These calculated values have been blurred a little, so none is exact

Compound	Symmetry	System	Method	Remark	Result
monoclinic HfO2	P21/c	Sn on Hf's site next to interstitial Li	approximate HSE06	-	complex binding energy for neutral defects (energy released on pairing) 0.61 eV
wurtzite GaN	P63mc	As on N's site next to interstitial N	approximate HSE06	As_N–N_i(+3) has rearranged away from the named sites	charge-state transition level (+1/+3) referenced to the VBM 1.2 eV
2H-MoS2	P63/mmc	Nb on Mo's site next to Se on S's site	approximate HSE06	-	complex binding energy for neutral defects (energy released on pairing) 0.6 eV
monoclinic ZrO2	P21/c	Mg on Zr's site next to Ti on Zr's site	approximate HSE06	the host may rearrange around Mg_Zr–Ti_Zr(+2); the host may rearrange around Mg_Zr(+1)	complex binding energy for (Mg_Zr-Ti_Zr)⁺² formed from Mg_Zr⁺¹ + Ti_Zr⁺¹ (energy released on pairing) -0.32 eV
α-alumina	-	zinc–gallium complex (Zn_Al–Ga_Al)	approximate HSE06	-	charge-state transition level (0/+1) referenced to the VBM 0.07 eV
silicon	-	oxygen–selenium complex (Oᵢ–Se_Si)	approximate HSE06	-	complex binding energy for Fermi energy at the valence band edge (energy released on pairing) 0.1 eV
bixbyite indium oxide	No. 206	magnesium–hafnium complex (Mg_In–Hf_In)	approximate HSE06	the host may rearrange around Mg_In(+1)	complex binding energy for Fermi level at the host's own trapped hole's level (energy released on pairing) -0.16 eV
beta-gallium oxide	No. 12	silicon–iron complex (Si_Ga–Fe_Ga)	approximate HSE06	-	charge-state transition level (+1/+2) under the CBM 3.61 eV